According to ML-r2SCAN+rVV10, the (20-21) surface of CsNaH2C2N4 (P-3m1) (from the bulk band edges) has an electron affinity of 0.8 eV.
According to ML-DFT-r2SCAN, ZrTa2Pd9 (P4/mmm) has an interband ε2 (0.75 eV) of 24.